Properties predicted by machine learning for possibly hypothetical materials (not calculations):

compound	symmetry	method	result
ScHfInZn	P4mm	ML-r2SCAN	plasma energy ħω_p 3.14 eV
SnCuSi	Cmce	ML-r2SCAN	plasma energy ħω_p 5.44 eV
LaYbSn	P4/nmm	ML-r2SCAN	plasma energy ħω_p 1.20 eV
ZnIr3	Pmmm	ML-r2SCAN	plasma energy ħω_p 6.21 eV
Y2Pt3Si	P2_1/c	ML-r2SCAN	plasma energy ħω_p 2.73 eV
NaMgAu5	I-4m2	ML-r2SCAN	plasma energy ħω_p 5.88 eV
Ca2Ag4Zn	P2_1/m	ML-r2SCAN	plasma energy ħω_p 4.35 eV
AgGa2	P4/mmm	ML-r2SCAN	plasma energy ħω_p 8.08 eV
Y2PSe	R-3m	ML-r2SCAN	plasma energy ħω_p 4.69 eV
Y2Th2In2CoNi11	Imm2	ML-r2SCAN	plasma energy ħω_p 2.18 eV
Fe3B	Cmcm	ML-r2SCAN	plasma energy ħω_p 4.66 eV
Mn2Fe3Co11Pt12	P-4m2	ML-r2SCAN	plasma energy ħω_p 4.97 eV
ScHf2Rh6	P6/mmm	ML-r2SCAN	plasma energy ħω_p 3.99 eV
Rh3Pd2Pt4	C2/m	ML-r2SCAN	plasma energy ħω_p 5.60 eV
Fe2Rh5Pt	Pbam	ML-r2SCAN	plasma energy ħω_p 4.50 eV
Ru2PtGa4	I4/mmm	ML-r2SCAN	plasma energy ħω_p 4.43 eV
Y4Pd7As6	R3	ML-r2SCAN	plasma energy ħω_p 1.78 eV
ZrTa3C4	Cmmm	ML-r2SCAN	plasma energy ħω_p 6.82 eV
NbCoNi7Ir2	F-43m	ML-r2SCAN	plasma energy ħω_p 3.10 eV
Zn6ZrPd	Pm-3	ML-r2SCAN	plasma energy ħω_p 3.98 eV
Tl8C3OSe4	R-3m	ML-r2SCAN	plasma energy ħω_p 1.86 eV
La6SnGe	P4/mmm	ML-r2SCAN	plasma energy ħω_p 3.73 eV
Li6Cu2H9Pt	Pmmn	ML-r2SCAN	unscreened plasma frequency ω_p from the r²SCAN functional 3.71 eV
Li3Ca3PdRh	P1	ML-r2SCAN	plasma energy ħω_p 2.81 eV
Mg5Pd3	P-62m	ML-r2SCAN	plasma energy ħω_p 5.74 eV
Zn8Cu3Ni2Ag3	Amm2	ML-r²SCAN, from the Fermi surface	average Drude plasma frequency 6.77 eV
Ho3N2Se	P-3m1	ML-r2SCAN	plasma energy ħω_p 3.76 eV
NiTi3S6	P-31c	ML-r2SCAN	plasma energy ħω_p 1.94 eV
CaPdSb	F-43m	ML-r2SCAN	plasma energy ħω_p 4.77 eV
CsLi3Pu2Rh9O24	Fd-3m	ML-r2SCAN	plasma energy ħω_p 0.68 eV
Ba6Mg5CuAs9Rh12Au8	P-4m2	ML-r2SCAN	plasma energy ħω_p 3.10 eV
Nb3VWS10	R3m	ML-r²SCAN+rVV10	plasma energy ħω_p 1.28 eV